Surrogate-model predictions

formula; symmetry; system; method; remark; result
4H-SiC; -; migration of the Mo interstitial, +4 charge state; ML-DFT-r2SCAN; -; migration barrier 2.76 eV
AlAs; -; V_As-mediated N_As diffusion, -3 charge state; ML-DFT-r2SCAN; -; migration barrier 2.7 eV
alpha-quartz SiO2; P3221; C on O's site next to interstitial vanadium (V, which isn't a vacancy); estimated DFT-HSE06; shallow levels aren't counted; E(2+/+) - E_VBM 1.54 eV
GaAs; -; Liᵢ-S_As; estimated DFT-HSE06; -; pairing energy for neutral defects (energy cost of separating the pair) -0.03 eV
rutile GeO₂; -; migration of the vanadium interstitial, +3 charge state; ML-DFT-r2SCAN; -; migration barrier 1 eV
zinc-blende InP; F-43m; B on In's site next to O on P's site; estimated DFT-HSE06; -; pairing energy for (B_In-O_P)′ from B_In× + O_P× + e⁻ (energy cost of separating the pair) 0.42 eV
HfSiO₄; I4₁/amd; O_Hf-Ga_Hf; surrogate DFT-HSE06; -; pairing energy for EF at midgap (energy cost of separating the pair) 0.2 eV
HfZrO4; Pc; Mg on Zr's site next to Si on O's site, an ordered alloy; ML-predicted DFT-HSE06; shallow levels aren't counted; E(4+/2+) - E_VBM 2.66 eV